- Sc3In deposited on AlGaN2(10-10): ML-r²SCAN interface energy E_int -2.30 J/m^2
- ScPt3 deposited on O-terminated diamond(001): ML-r²SCAN interface energy E_int -2.36 J/m^2
- Sn4As3 deposited on InGaAs2(110): ML-r²SCAN interface energy E_int 0.52 J/m^2
- NbRh3 on AlGaN2(10-10): ML-r²SCAN interface energy E_int 2.05 J/m^2
- LaOs2 deposited on InGaP2(001): ML-r²SCAN interface energy E_int -1.48 J/m^2
- PdSb on InAlAs2(001): ML-r²SCAN interface energy E_int 0.73 J/m^2
- Zr5Si3 deposited on c-BN(001): ML-r²SCAN interface energy E_int 3.40 J/m^2
- MgIn deposited on H-terminated diamond(110): ML-r²SCAN interface energy E_int -0.39 J/m^2
- Ta3Sn deposited on GaAs(110): ML-r²SCAN interface energy E_int 0.81 J/m^2
- Ti2Pd3 deposited on InAlP2(001): ML-r²SCAN interface energy E_int 0.08 J/m^2
- Pt3Zn deposited on GaSb(001): ML-r²SCAN interface energy E_int -0.12 J/m^2
- GdB2 deposited on GaAs(110): ML-r²SCAN interface energy E_int 0.07 J/m^2